Estimates, from a fitted model

# ML-estimated lattice component of the thermal conductivity [W/(m K)]
MgCu2GeTe4: 2.75
F2Nb3S6: 3.27
K0.008Cu0.002Bi2Te2Se: 1.01
Ag0.93InHg0.07Se2: 0.346
Sr3Ca2As4: 1.56
Ti2Te: 6.9
TmCd2P2: 3.61
Ge2OsSe: 4.64
KCdAs (No. 129): 1.75
Cd6NaSb7Sr3Zn: 0.71
Ga0.1In0.9As: 11.1
Ga6SnTeSe9: 1.62
MgCu2SnSe4: 3.00
MgZn2As2: 1.67
PrFe2As2: 4.29
ScAgSb2: 2.41
BaMg2As2: 5.1
V2SB: 34.5
Ge1.01Se0.3Te0.7: 1.30
Cu0.004Ag0.006Bi2SeTe2: 0.89
Nb2Sb0.2S0.8C: 10.5
MgSnAg2Se4: 0.448
MgSb6Ir: 2.20
YbInSn: 2.14